Learned estimates of DFT results for materials that may not exist:

With ML-r2SCAN+rVV10 with HSE06 band edges, we obtain for BeO(0001)B [P63mc] deposited on BaSnO3(100) [Pm-3m] a valence band step from BaSnO3 to BeO of -0.79 eV.

With ML-HSE06, we obtain for trigonal GaH3Te2Tl2 in No. 144 an estimated energy gap of 1.54 eV.

Calculations on rhombohedral Ba3NiO6Pb in No. 167 with ML-r2SCAN+U yield an incompressibility of 98 GPa.

With ML-r2SCAN+rVV10, we obtain for orthorhombic ordered CaS0.75Se0.25 in No. 65 (at 300 kelvin) an isotopically pure κ_ph of 12.1 W/(m K).

With ML-r2SCAN, we obtain for a dilute Al solute in Ca in Im-3m a solution enthalpy referenced to the pure solute element of 0.03 eV.

Calculations on a (21-30) slab of hexagonal FGdI in No. 186 with ML-r2SCAN+rVV10 yield a surface energy of 0.44 J m-2.

Calculations on amorphous Al2O3 with a Ni3Si metal gate with ML-r2SCAN (remark: a learned potential made the glass) yield a W_sep (unrelaxed) of 1.30 J m-2.

With ML-r2SCAN, we obtain for a (0001) slab of trigonal CZr2 in No. 164 a work function of 4.34 eV.

Calculations on the (102) surface of YScRuPt in P4mm with ML-r2SCAN yield a surface energy of 1.69 J m-2.

With ML-r2SCAN, we obtain for cubic Ge6Ir7Zr4 in No. 229 a room-temperature resistivity of 85 μΩ·cm.

Calculations on orthorhombic O12Sb2Ti2VY in No. 41 with ML-r2SCANh yield an estimated energy gap of 2.03 eV.

Calculations on glassy Te-As-La (31 at.% As and 4 at.% La, balance Te) with ML-r2SCAN+rVV10 (remark: a learned potential made the glass) yield a volumetric mass density of 5.49 g/cc.

Calculations on In0.5Ga0.5As/In0.125Al0.875As on GaAs(001) with ML-HSE06 + spin-orbit coupling (remark: this method failed a lab check) yield a conduction band step from In0.5Ga0.5As to In0.125Al0.875As of 0.52 eV.

Calculations on monoclinic CuHf2In in No. 11 with ML-r2SCAN yield a plasma energy ħω_p of 3.66 eV.

With an ML model of the study of adsorption in HSE06 (starting from r2SCAN's structures), we obtain for a (103) slab of orthorhombic Ag2Se3Si in No. 44 an E_ads(O) from HSE06 of 0.84 eV.

Calculations on GdB6/Si(111), with interfacial Hf with ML-r2SCAN yield a specific interface energy γ_i of 0.74 J m-2.

Calculations on tetragonal Ag2GeMgTe4 in No. 121 with ML-r2SCAN and r2SCAN+rVV10 yield a static dielectric constant κ of 12.0.

With ML-r2SCAN, we obtain for tetragonal CaCdGe2P4 in No. 82 a conduction-band effective mass of 0.52 m₀.

With ML-r2SCAN, we obtain for monoclinic NbO5V in No. 12 a r2SCAN electronic dielectric constant of 5.11.

Calculations on tetragonal In3Pt4SbY2 in No. 115 with ML-r2SCAN yield a shear modulus of elasticity of 21.7 GPa.

With ML-HSE06, we obtain for neutral V_O in orthorhombic Lu2O5Si in No. 63 (under oxygen-rich conditions) a ΔE_f of 6.16 eV.

Calculations on Br_O in monoclinic O4ScTa in No. 13 (in the growth limit that most favours this defect) with ML-r2SCAN with HSE06 band edges (remark: further charges may be stable) yield a defect formation energy at mid-gap of 1.35 eV.

With ML-r2SCAN, we obtain for Tl2Ra2Ca3Cu4O12 in I4/mmm an incompressibility of 109 GPa.

With ML-r2SCAN+rVV10, we obtain for orthorhombic AmCl2Cs2Te2Tl2 in No. 63 an estimated energy gap of 0.00 eV.

Calculations on Mg3Ca on amorphous SiO2 with ML-r2SCAN (remark: a learned potential made the glass; this method failed a lab check) yield a Φ_m,eff of 3.08 eV.

Calculations on a (110) slab of orthorhombic Fe4V in No. 69 with ML-r2SCAN yield a work function of 4.12 eV.

With ML-r2SCAN, we obtain for monoclinic Co6In2O17Zr4 in No. 7 (remark: without LO-TO splitting) a top zone-centre optical mode of 692 cm-1.

Calculations on neutral V_Cu in orthorhombic CaCu4Ga in No. 65 (under copper-rich conditions) with ML-r2SCAN yield a ΔE_f of 0.83 eV.

With ML-r2SCAN, we obtain for KSrLaS3 in Pnma an effective mass (holes) of 2.49 m₀.

With ML-r2SCAN, we obtain for Mg5TiO6 in P-3m1 a plasma energy ħω_p of 1.56 eV.

With ML-r2SCAN+rVV10, we obtain for monoclinic C12H14F4O4Zn in No. 15 an effective mass (holes) of 9.3 m₀.

Calculations on the amorphous Al0.5Ge0.5O1.5N0.17/GaN interface with ML-r2SCAN with hybrid band edges (remark: a learned potential made the glass; this method failed a lab check) yield a conduction band offset (CBO, barrier for electrons) of 1.59 eV.